Within ML-r2SCAN with HSE06's shift, amorphous Al0.47La0.4B0.13O1.5 (remark: a learned potential made the glass; this method failed a lab check) is found to have an estimated optical band gap (Tauc) of 5.90 eV. amorphous Ti0.87Zr0.13O2 was studied in ML-r2SCAN with HSE06's shift (remark: a learned potential made the glass; this method failed a lab check), where its estimated optical band gap (Tauc) equals 4.03 eV.